Estimated by a model fitted to DFT

## Na(110) [Im-3m]/LaLuO3(100) [Pnma] stack
estimated r2SCAN+rVV10 results
remark: this method failed a lab check: work of separation
work of separation W_sep: 0.7 J/m²

## Nb(110) on TaB(111) (CrB structure)
estimated r2SCAN+rVV10 results
remark: this method has passed no lab check, and failed one on pairs that react
work of separation W_sep: 4.8 J/m²

## Ag3AsS4(110) [Pmn21]/Cu2HgSiSe4(110) [Pmn21] stack
estimated r2SCAN+rVV10 results
work of separation W_sep: 0.5 J/m²

## HoHg(100) [Pm-3m]/ZrO2(100) [P42/nmc] stack
estimated r2SCAN+rVV10 results
remark: this method failed a lab check: work of separation
work of separation W_sep: 2.1 J/m²

## Ni(110) [Fm-3m]/CuAu(101) [P4/mmm] stack
estimated r2SCAN+rVV10 results
work of separation W_sep: 3.4 J/m²

## Mo2B(001) [I4/mcm]/NaInS2(10-14) [R-3m] stack
estimated r2SCAN+rVV10 results
remark: this method failed a lab check: work of separation
work of separation W_sep: 2.6 J/m²

## TiAl(101) [P4/mmm]/RbDyS2(10-14) [R-3m] stack
estimated r2SCAN+rVV10 results
remark: this method failed a lab check: work of separation
work of separation W_sep: 1.4 J/m²

## Ru(10-11) [P63/mmc]/LiNbO3(11-20) [R3c] stack
estimated r2SCAN+rVV10 results
remark: this method failed a lab check: work of separation
work of separation W_sep: 1.8 J/m²

## rock salt-structured LiCl(110) with a Be(0001) overlayer
estimated r2SCAN+rVV10 results
remark: this method failed a lab check: a work of adhesion's change between two substrates
work of separation W_sep: 0.3 J/m²

## Co2MnSi(110) [Fm-3m]/CuMnAs(001) [P4/nmm] stack
estimated r2SCAN+rVV10 results
work of separation W_sep: 3.5 J/m²

## SmRh(111) [Pm-3m]/Ti5Se4(110) [I4/m] stack
estimated r2SCAN+rVV10 results
work of separation W_sep: 2 J/m²

## MnPd(110) [P4/mmm]/Ir2Si(010) [Pnma] stack
estimated r2SCAN+rVV10 results
work of separation W_sep: 3.7 J/m²